Estimates for ideal, clean interfaces

{"formula": "CuS2(110) [Pa-3]/Cd(10-10) [P6_3/mmc] interface", "xc": "surrogate r2SCAN+rVV10", "work of separation [J/m²]": 1.03}